Estimates for ideal, clean interfaces

When LuMg(100) (Pm-3m) with a Nb3Te(100) (Pm-3n) overlayer is calculated with ML-estimated r2SCAN+rVV10, the work of separation is 3.22 J/m².